compound; theory; interfacial energy [J/m^2]
NbSi2–O-terminated diamond(001) interface; ML-DFT (r2SCAN); -1.7